A fitted model's guesses for materials that may not exist.

| formula | space group | case | functional | workfunction [eV] |
|---|---|---|---|---|
| PtGeTe₄ | C2/m | (151) surface plane | ML-DFT-r2SCAN | 4.8 |
| Eu₃Pt₁₃B₂ | P6/mmm | (101̄1) surface plane | ML-DFT-r2SCAN | 4.4 |